ML estimates for possibly hypothetical materials (not simulated directly):

formula; space group; theory; volume per atom [Å³/atom]
tetragonal ThSi₃; I4/mmm; ML-revTPSS; 18.6
Na4Lu3Ga(Ge2S6)4; R3; ML-r2SCAN+rVV10; 23.3